{"compound": "Hf2MgCuO6", "space_group": "C2", "system": "Mg vacancy (V_Mg) diffusion, ion charge: 2, path: the easiest", "method": "ML-r2SCAN on a learned potential's paths", "activation barrier for hopping [eV]": 1.8}
{"compound": "SnSrTe2", "space_group": "R3m", "system": "Sn vacancy (V_Sn) diffusion, ion charge: 2, path: the easiest", "method": "ML-r2SCAN+rVV10 on a learned potential's paths", "activation barrier for hopping [eV]": 1.1}
{"compound": "TiO2", "space_group": "P42/mnm", "system": "O vacancy (V_O) diffusion, path: the easiest", "method": "ML-r2SCAN on a learned potential's paths", "activation barrier for hopping [eV]": 1.1}
{"compound": "Ca10Y2RhO14", "space_group": "P4/mmm", "system": "O vacancy (V_O) diffusion, path: the easiest", "method": "ML-r2SCAN on a learned potential's paths", "activation barrier for hopping [eV]": 1.9}
{"compound": "Hf24ZrGe7O64", "space_group": "P-42m", "system": "Ge vacancy (V_Ge) diffusion, ion charge: 2, path: the easiest", "method": "ML-r2SCAN on a learned potential's paths", "activation barrier for hopping [eV]": 2.7}
{"compound": "Ca2NbRhO6", "space_group": "C2/c", "system": "Ca hopping between interstitial positions, ion charge: 2, path: the easiest", "method": "ML-r2SCAN on a learned potential's paths", "activation barrier for hopping [eV]": 0.6}
{"compound": "MgCdTi2O6", "space_group": "R3", "system": "Cd vacancy (V_Cd) diffusion, ion charge: 3, path: the easiest", "method": "ML-HSE06 on a learned potential's paths", "activation barrier for hopping [eV]": 1.4}
{"compound": "ZrO2", "space_group": "R3m", "system": "O hopping between interstitial positions, path: the easiest", "method": "ML-r2SCAN+rVV10 on a learned potential's paths", "activation barrier for hopping [eV]": 1.1}
{"compound": "Sc6Co7Al16", "space_group": "Fm-3m", "system": "Al hopping between interstitial positions, path: the easiest", "method": "ML-r2SCAN on a learned potential's paths", "activation barrier for hopping [eV]": 1.9}
{"compound": "CaO2", "space_group": "P-3m1", "system": "O vacancy (V_O) diffusion, ion charge: -2, path: the easiest", "method": "ML-HSE06 on a learned potential's paths", "activation barrier for hopping [eV]": 1.0}
{"compound": "CdRu2O6", "space_group": "P-31m", "system": "Cd migration by the vacancy mechanism, charge: 2, path: the easiest", "method": "ML-HSE06 on a learned potential's paths", "activation barrier for hopping [eV]": 1.7}
{"compound": "Sm2O3", "space_group": "Ia-3", "system": "O migration by the vacancy mechanism, charge: -2, path: the easiest", "method": "ML-HSE06 on a learned potential's paths", "activation barrier for hopping [eV]": 0.9}
{"compound": "K3LaBi2S6", "space_group": "C2/m", "system": "Bi hopping between interstitial positions, ion charge: 2, path: the easiest", "method": "ML-HSE06 on a learned potential's paths", "activation barrier for hopping [eV]": 0.9}
{"compound": "RuAl", "space_group": "P213", "system": "Ru vacancy (V_Ru) diffusion, path: the easiest", "method": "ML-r2SCAN on a learned potential's paths", "activation barrier for hopping [eV]": 2.4}
{"compound": "Ba2As2Se5", "space_group": "P21", "system": "Ba hopping between interstitial positions, ion charge: 2, path: the easiest", "method": "ML-HSE06 on a learned potential's paths", "activation barrier for hopping [eV]": 0.6}
{"compound": "Hf3TiCu2", "space_group": "P4mm", "system": "Hf migration by the vacancy mechanism, path: the easiest", "method": "ML-r2SCAN on a learned potential's paths", "activation barrier for hopping [eV]": 0.8}